Estimated by a model fitted to DFT

{"formula": "2H-MoS2", "case": "nearest-neighbour configuration of Cu at a site normally held by Mo and F at an interstitial site", "xc": "estimated HSE06", "complex binding energy with E_F at mid-gap [eV]": 0.09}
{"formula": "monoclinic HfO2", "case": "single Hf vacancy directly beside interstitial Fe", "xc": "ML-estimated HSE06", "reaction energy gain for v_Hf(-3) + Fe_i(+2) → v_Hf–Fe_i(-1) [eV]": 5.21}
{"formula": "α-Al2O3", "case": "nearest-neighbor pair of an O interstitial and O on the Al site", "xc": "ML-predicted HSE06", "energy lowering upon pairing, O_Al(+1) + O_i(0) → O_Al–O_i(+1) [eV]": 1.75}
{"formula": "diamond", "case": "Ni interstitial beside N replacing a C atom", "xc": "estimated HSE06", "pair binding energy at total charge -1 [eV]": 2.32}